# Approximate values from a learned model for known or invented materials

Q: What does ML-r2SCAN+rVV10 give for AlSiSe in R3̄m (temperature: 300)?
A: The mean lattice thermal conductivity with one isotope of each element at 300 K by the Boltzmann equation in r2SCAN is 31 W/(m K).

Task: estimate the ML-r2SCAN result for PbAl₄O₇ in Pm.
Answer: electronic permittivity by r2SCAN 3.1

Q: What does ML-r2SCAN+rVV10 with HSE06 band edges give for h-BN monolayer/Sn (101) (remark: this method failed a lab check)?
A: The electron barrier is 2.8 eV.

Q: What does ML-HSE06 give for the (001) surface of Mg2(PO4)(OH) in Pnma (from the bulk band edges)?
A: The ionization potential is 8.1 eV.

Task: estimate the ML-r2SCAN+rVV10 result for K6Rb3HgS6 in P-1.
Answer: shear modulus 9 GPa

Task: estimate the ML-r2SCAN+rVV10 result for a dilute Nb impurity in Sb in R3̄m.
Answer: heat of solution from its element 1.6 eV

Q: What does ML-r2SCAN give for NaNi₆Ge₄ in R32?
A: The formation energy is -0.2 eV/atom.

Q: What does ML-r2SCAN+rVV10 with HSE06 band edges give for I4₁/a SrAu₂O₄ (100)/Fd3̄m C (111)?
A: The valence offset (film less substrate) is 0.2 eV.